| Formula | Symmetry | System | Method | Remark | Result |
|---|---|---|---|---|---|
| orthorhombic intermetallic Bi4Pt4Rh5 | No. 51 | - | ML-r2SCAN | - | formation energy per atom -0.10 eV per atom |
| tetragonal Zr3GeO8(001)/NaCl-type KI(100) interface | - | - | ML-r²SCAN+rVV10 with HSE06 band edges | - | valence band offset Ev(Zr3GeO8) − Ev(KI) -1.93 eV |
| Tm2SnHgGeS2 | F-43m | - | ML-r2SCAN | - | modulus of rigidity (G) 26.0 GPa |
| amorphous (Zr0.97Hf0.03)O2 | - | - | ML-r²SCAN+rVV10 | a learned potential made the glass | E-modulus 141 GPa |
| trigonal rubidium calcium mercury fluoride (Rb3Ca2HgF9) | No. 164 | - | ML-r2SCAN | - | electron effective mass 0.83 m_e |
| CaMoO4(112) with a Ni(001) overlayer | - | - | ML-r²SCAN+rVV10 with HSE06 band edges | - | n-type Schottky barrier height 0.74 eV |
| monoclinic cesium rubidium hafnium oxide (CsRbHfO3) | No. 15 | - | ML-r2SCAN | - | κL (avg., isotopically pure, 300 K, r2SCAN-BTE) 1.64 W m⁻¹ K⁻¹ |
| orthorhombic copper manganese titanium sulfide (CuMnTiS4) | No. 74 | (013) surface plane | ML-r2SCAN | - | vacuum work function 5.48 eV |
| monoclinic strontium iron tungsten oxide (Sr9Fe5WO21) | No. 12 | - | ML-r²SCAN+U | - | ħω_p 1.46 eV |
| monolayer MoSi2N4 on Ru(10-11) | - | - | ML-r²SCAN+rVV10 with HSE06 band edges | this method failed a lab check | n-type Schottky barrier height 0.09 eV |
| amorphous silicon tungsten germanium oxide (W/(Si+W+Ge) = 0.36, Ge/(Si+W+Ge) = 0.26) | - | - | ML-r²SCAN with HSE06's shift | a learned potential made the glass; this method failed a lab check | estimated Eg (Tauc) 4.49 eV |
| hexagonal intermetallic Ce6In2Al | No. 189 | - | ML-r2SCAN | - | ħω_p 1.50 eV |
| monoclinic bismuth scandium tantalum oxide (BiSc15Ta16O64) | No. 5 | - | ML-r2SCAN | - | formation energy per atom -3.41 eV per atom |
| rhombohedral rubidium lead zirconium oxide (Rb2PbZr3O8) | No. 160 | - | ML-r2SCAN | - | total (electronic + ionic) dielectric constant 25.6 |
| amorphous YSiBON (18.2 at.% Y, 11.9 at.% Si, 9.5 at.% B, 50.8 at.% O and 9.7 at.% N) | - | - | ML-r²SCAN+rVV10 | a learned potential made the glass | formation energy -3.01 eV per atom |
| monoclinic Ga9Ge2SnSb6 (100) surface | No. 5 | - | an ML model of the study of adsorption in HSE06 (starting from r²SCAN's structures) | - | fluorine adsorption energy calculated with the HSE06 hybrid functional -0.51 eV |
| Er2Hf8Cd4O23 | Cm | - | ML-HSE06 | 4f levels left out | estimated bandgap energy 4.67 eV |
| triclinic intermetallic Zn6Ga3PtAu2 (001) surface | No. 2 | - | ML-r2SCAN | - | vacuum work function 4.35 eV |
| La2Rh3Al5 | Ibam | (010) surface | ML-r2SCAN | - | vacuum work function 3.60 eV |
| ThO2(110) with a CuAu(101) overlayer | - | - | ML-r²SCAN+rVV10 with HSE06 band edges | - | n-type Schottky barrier height 3.58 eV |
| amorphous Ga–Ge–Te (40 at.% Ga, 15 at.% Ge and 45 at.% Te) | - | - | ML-r²SCAN+rVV10 | a learned potential made the glass | formation energy -0.19 eV per atom |
| MgBeTe2 | Pna21 | Sb on Te's site | an ML model of the study of a defect (r²SCAN+rVV10, against HSE06's band edges) | further charges may be stable | defect formation energy (DFE) with EF at the center of the band gap, under defect-favoring growth conditions 0.55 eV |
| triclinic Sr4Y2ReWO12 | No. 1 | - | ML-HSE06 | - | estimated bandgap energy 1.57 eV |
| hexagonal intermetallic La3RhPd2In3 | No. 189 | lanthanum vacancy (Va_La) diffusion, path: the easiest | ML-r²SCAN on a learned potential's paths | - | migration energy barrier 1.34 eV |